Estimates for ideal, clean interfaces

Compound & Functional & Remark & Result \\
\hline
I41/amd ScVO4(101) on C2/m MgV2O6(001) & ML-predicted r2SCAN+rVV10 & - & work of separation (WoS) 0.97 J m⁻² \\
tetragonal NbP(101)/tetragonal Ni2B(101) interface & ML-predicted r2SCAN+rVV10 & - & work of separation (WoS) 3.76 J m⁻² \\
tetragonal ZnGeAs2(101)/rhombohedral AgScO2(0001) interface & ML-predicted r2SCAN+rVV10 & - & work of separation (WoS) 1.9 J m⁻² \\
hexagonal Mg(0001)/tetragonal W2B(211) interface & ML-predicted r2SCAN+rVV10 & - & work of separation (WoS) 2.97 J m⁻² \\
Fm-3m AcH2(111) on P4/mmm FePt(001) & ML-predicted r2SCAN+rVV10 & - & work of separation (WoS) 2.22 J m⁻² \\
orthorhombic IrGe(001)/rhombohedral Bi2Se3(0001) interface & ML-predicted r2SCAN+rVV10 & this method failed a lab check: work of separation & work of separation (WoS) 0.63 J m⁻² \\
tetragonal MoO2(100)/marcasite-type CuSe2(010) interface & ML-predicted r2SCAN+rVV10 & - & work of separation (WoS) 0.77 J m⁻² \\
rhombohedral YOF(0001)/trigonal MgI2(0001) interface & ML-predicted r2SCAN+rVV10 & - & work of separation (WoS) 0.21 J m⁻² \\
Fm-3m Al(110) on F-43m ScAuSn(110) & ML-predicted r2SCAN+rVV10 & this method failed a lab check: work of separation & work of separation (WoS) 1.95 J m⁻² \\
Sb(0001) on MgSiN2(100) & ML-predicted r2SCAN+rVV10 & this method failed its lab check & interfacial cleavage energy 0.77 J m⁻² \\
hexagonal Sr(0001)/rutile RuO2(101) interface & ML-predicted r2SCAN+rVV10 & - & work of separation (WoS) 2.78 J m⁻² \\
tetragonal TaO2(100)/orthorhombic Ag2SeO4(001) interface & ML-predicted r2SCAN+rVV10 & this method failed a lab check: work of separation & work of separation (WoS) 2.58 J m⁻² \\
tetragonal MnAl(001)/tetragonal InGaP2(100) [zincblende (110)] interface & ML-predicted r2SCAN+rVV10 & this method failed a lab check: work of separation & work of separation (WoS) 2.36 J m⁻² \\
P63/mmc Nb4AlC3(0001) on I-42d MgSiAs2(110) & ML-predicted r2SCAN+rVV10 & this method failed a lab check: work of separation & work of separation (WoS) 2.77 J m⁻² \\
Be(0001) on rutile-type GeO2(110) & ML-predicted r2SCAN+rVV10 & this method failed a lab check: a work of adhesion's change between two substrates & interfacial cleavage energy 1.19 J m⁻² \\
fcc Al(100)/Chevrel-phase Mo3Te4(10-11) interface & ML-predicted r2SCAN+rVV10 & - & work of separation (WoS) 0.9 J m⁻² \\